Compound  Space group  System  Functional  Remark  Result
PtP2  Fm-3m  (111) surface  ML-RPBE  -  ΔE_ads(CO) at the RPBE level -0.57 eV
monoclinic Cu4AuAl(20-1) slab  C2/m, #12  -  ML-r²SCAN  -  specific surface energy 1.43 J/m2
Cs2GdPb2I3Br6  P-3  -  ML-r²SCAN  -  predicted Eg 2.84 eV
TlRaO3  Pm-3m  (210) surface  ML-r²SCAN  -  electron work function 4.46 eV
β-AlGaO3/β-Ga1.25Al0.75O3 heterostructure grown on β-In2O3(010)  -  -  an ML model of a dielectric-dependent hybrid + SOC  this method failed a lab check  conduction-band offset (second layer minus the first layer) -0.25 eV
orthorhombic Mg6Co2In(001) slab  Immm, #71  -  ML-r²SCAN  -  electron work function 3.73 eV
amorphous Zr37La35Al28 oxide  -  -  ML-r2SCAN+rVV10  a learned potential made the glass  formation energy per atom -3.61 eV atom⁻¹
monoclinic Zr2TiNiPd3As4  Pm, #6  -  ML-HSE  -  predicted Eg 0.00 eV